Machine-learning estimates, not calculations

Formula, Symmetry, System, Method, Remark, Result
ZnO, -, complex formed by zinc-site hafnium and zinc-site titanium, ML-estimated HSE06, shallow levels aren't counted, (+4/+3) thermodynamic transition level above the valence band edge 1.47 eV
alpha-Al2O3, R-3c, complex formed by aluminum-site lithium and aluminum-site rhenium, estimated HSE06, shallow levels aren't counted, (-1/-2) thermodynamic transition level above the valence band edge 5.65 eV